Neural-network predictions for possibly hypothetical materials

Calculations on rhodium interstitial migration in Rh2HfSb (P63/mmc) (path: the easiest) with ML-r²SCAN on a learned potential's paths yield a migration barrier of 0.98 eV.